Sc2SiF2 (space group R-3m) by ML-r2SCAN+rVV10 -> vibrational free energy (600 K) -88 meV/atom
In3AgP2S2 (space group P-4m2) by ML-r2SCAN+rVV10 -> vibrational free energy (600 K) -163 meV/atom
Pd7Sn8In7TaS25 (space group Pnma) by ML-r²SCAN -> vibrational free energy (600 K) -157 meV/atom
SnBaOF4 (space group Pbcm) by ML-r²SCAN -> vibrational free energy (600 K) -101 meV/atom
ZnCa2SbAs (space group P2_1/m) by ML-r2SCAN+rVV10 -> vibrational free energy (600 K) -188 meV/atom
lanthanum metaphosphate (space group C222_1) by ML-r²SCAN -> vibrational free energy (600 K) -5 meV/atom
RhNb2ZrSrO10 (space group Cmcm) by ML-r²SCAN -> vibrational free energy (600 K) -51 meV/atom
YLaTe3 (space group Cmcm) by ML-r2SCAN+rVV10 -> vibrational free energy (600 K) -232 meV/atom
Sc2MgF8 (space group C2/m) by ML-r²SCAN -> vibrational free energy (600 K) -59 meV/atom
Ta2B5Mo3 (space group P21/m) by ML-r²SCAN -> vibrational free energy (600 K) -34 meV/atom
Al4Si13O32 (space group P1) by ML-r²SCAN -> vibrational free energy (600 K) 21 meV/atom
PtAl2Cl8 (space group C2/c) by ML-r2SCAN+U+rVV10 -> vibrational free energy (600 K) -149 meV/atom